# ML estimates for known or invented materials

amorphous Y95Ba5 oxynitride with 37% N was studied in ML-r2SCAN+rVV10 (remark: a learned potential made the glass), where its density equals 5.02 g/cm³.